ML estimates for known or invented materials

Calculations on a Co atom occupying a Cd lattice site in Cd₂Si₂AsP₃ [C2, No. 5] (growth conditions giving the lowest defect formation energy) with ML-r2SCAN with HSE06 band edges (remark: further charges may be stable) yield a formation energy at the VBM for charge state +2 of 1.77 eV.